Surrogate-model predictions

| Formula | Method | Remark | Interfacial work of separation [J/m2] |
|---|---|---|---|
| Ag₂F(01-11) grown on TiO₂(110) (P4₂/mnm) | ML-predicted r²SCAN+rVV10 | this method failed a lab check: work of separation | 1.5 |
| NaHF₂(01-12) grown on SeO₂(100) | ML-predicted r²SCAN+rVV10 | - | 0.4 |
| PtGe(001) grown on Tm(0001) | ML-predicted r²SCAN+rVV10 | - | 3.8 |
| Cr₂AlC(0001) grown on Nb₃Ge(100) | ML-predicted r²SCAN+rVV10 | - | 4.5 |
| CoGa₃(001) grown on CaSe(100) | ML-predicted r²SCAN+rVV10 | this method failed a lab check: work of separation | 0.9 |
| LaSb(100) grown on AuSn(10-11) | ML-predicted r²SCAN+rVV10 | - | 1.3 |
| Cmcm ScGe(010) on Cmcm FeAl6(001) | ML-predicted r²SCAN+rVV10 | - | 1.9 |
| Ir(110) grown on InN(10-10) | ML-predicted r²SCAN+rVV10 | this method failed a lab check: work of separation | 2.9 |
| MoSi₂(110) grown on Pt(111) | ML-predicted r²SCAN+rVV10 | - | 4.5 |
| PtGe(001) grown on InSbS₃(001) | ML-predicted r²SCAN+rVV10 | this method failed a lab check: work of separation | 0.6 |
| Pm-3m TiTc(110) on P4/mbm Nb3B2(100) | ML-predicted r²SCAN+rVV10 | - | 4.9 |
| Fm-3m NdSe(100) on Pm-3m SrTl(111) | ML-predicted r²SCAN+rVV10 | - | 0.9 |
| Pnma TiB(001) on Pbcn V2C(010) | ML-predicted r²SCAN+rVV10 | - | 4.7 |
| V₆C₅(0001) grown on ZnTe(100) | ML-predicted r²SCAN+rVV10 | this method failed a lab check: work of separation | 1.2 |
| R-3m NaLuS2(10-14) on P-43m Cu3NbS4(100) | ML-predicted r²SCAN+rVV10 | - | 0.9 |
| YGe(010) grown on ZrGe₂(010) | ML-predicted r²SCAN+rVV10 | - | 2.6 |